Surrogate-model predictions

According to ML-predicted HSE06, B interstitial migration in Si₂N₂O (Cmc2₁) (orthorhombic, q=+1) has a migration barrier of 1.63 eV. According to ML-estimated HSE06, the K–N complex (Kᵢ–N_B) in h-BN (P6₃/mmc) (remark: shallow levels aren't counted) has a trap depth E_c − E_t (−/0) of 0.9 eV. At the surrogate HSE06 level, Mo on In's site next to Si on In's site in bixbyite In2O3 (Ia-3) (remark: shallow levels aren't counted) shows a trap depth E_c − E_t (2+/3+) of 0.32 eV. At the ML-HSE06 level, the C–Na complex (Cᵢ–Na_Ge) in rutile GeO₂ shows a pairing energy ((Na_Ge-Cᵢ)[2−] formed from Na_Ge[3−] + Cᵢ[+], energy released on pairing) of 2.01 eV.